formula  space group  theory  formation energy per atom [eV atom⁻¹]
SrPt2Cu2 intermetallic  #139  ML-r2SCAN  -0.46